Surrogate-model predictions

{"compound": "hexagonal Sc5Si3(10-10) on a hexagonal RhTe(10-10) substrate", "method": "ML-estimated r2SCAN+rVV10", "interface separation energy [J/m2]": 2.5}
{"compound": "orthorhombic Si2N2O(110) on a rhombohedral Ga2O3(10-11) substrate", "method": "ML-estimated r2SCAN+rVV10", "interface separation energy [J/m2]": 2.4}
{"compound": "orthorhombic FeB(210) on a hexagonal TaB2(10-11) substrate", "method": "ML-estimated r2SCAN+rVV10", "interface separation energy [J/m2]": 3}
{"compound": "orthorhombic BiTi8O7(010) on a hexagonal SrAgP(0001) substrate", "method": "ML-estimated r2SCAN+rVV10", "remark": "this method failed a lab check: work of separation", "interface separation energy [J/m2]": 1.3}
{"compound": "cubic ThN(111) on an orthorhombic CuSbS2(001) substrate", "method": "ML-estimated r2SCAN+rVV10", "remark": "this method failed a lab check: work of separation", "interface separation energy [J/m2]": 3.6}
{"compound": "Sn(100)–rutile-type SiO2(100) interface", "method": "ML-estimated r2SCAN+rVV10", "remark": "this method failed a lab check: a work of adhesion's change between two substrates", "work of interfacial separation per unit area [J/m2]": 0.4}
{"compound": "cubic ZnAl2O4(100) on a cubic GeTe(100) substrate", "method": "ML-estimated r2SCAN+rVV10", "interface separation energy [J/m2]": 1.3}
{"compound": "trigonal Ni2In3(01-11) on a tetragonal Ba2ZrO4(001) substrate", "method": "ML-estimated r2SCAN+rVV10", "remark": "this method failed a lab check: work of separation", "interface separation energy [J/m2]": 0.8}